| Crystal | Space group | Functional | Estimated direct gap Eg,dir with spin-orbit coupling included [eV] |
|---|---|---|---|
| KSi | I4₁/acd, #142 | ML-r2SCAN | 1.63 |
| Ge₂MoWSe₂O₆ | C2, #5 | ML-GW (G0W0@r2SCAN) | 1.86 |
| Ra₃Pd₂S | C2, #5 | ML-HSE06 | 0.77 |
| NaTl₂AlF₆ | Fm3̄m, #225 | ML-r2SCAN | 4.78 |
| ordered SrSe₀.₂₅S₀.₇₅ | Cmmm, #65 | ML-r2SCAN+rVV10 | 2.74 |
| Tl2Bi2SeSO4 | P21/m | ML-HSE06 | 1.61 |
| LiCaPa₂O₆F | Imma, #74 | ML-HSE06 | 4.92 |
| NaKS₃ | Cm, #8 | ML-HSE06 | 2.61 |
| Ba₂CaU₃N₈ | R3m, #160 | ML-r2SCAN | 1.24 |
| InGa₇Co₈Se₂₁S₃ | P222₁, #17 | ML-HSE06 | 1.34 |
| HfSnF₆ | C2/m, #12 | ML-HSE06 | 5.61 |
| HfZrN₂Br₂ | Pmm2, #25 | ML-r2SCAN+rVV10 | 2.33 |
| Rb₂MgCl₄ | I4/mmm, #139 | ML-r2SCAN+rVV10 | 5.71 |
| Zn₂CuBPF₁₄ | P2₁/c, #14 | ML-HSE06 | 4.75 |
| Cs₂PbNb₆Cl₁₈ | R3̄, #148 | ML-r2SCAN+rVV10 | 1.13 |
| RbLiBeTe₂ | I4̄m2, #119 | ML-r2SCAN+rVV10 | 2.28 |